# Machine-learning estimates for possibly hypothetical materials (not first-principles results)

[ML-HSE] CdZnHfS₄(001) surface (space group No. 74), from the bulk band edges: ionization potential (IP) = 6.48 eV
[ML-r2SCAN with hybrid band edges] LaTaO₄–single-layer WSe₂ interface (remark: a learned potential made the glass; this method failed a lab check): conduction band discontinuity ΔEc (positive if higher in LaTaO₄) = 1.92 eV
[ML-r2SCAN+rVV10] film of ZnF₂ (101) on trigonal SiO₂ (101̄0) (remark: this method failed a lab check): work of separation = 2.85 J/m²
[ML-HSE] Lu₂Ti₃V₅Mo₃O₂₅ (space group No. 25): predicted energy gap = 0.93 eV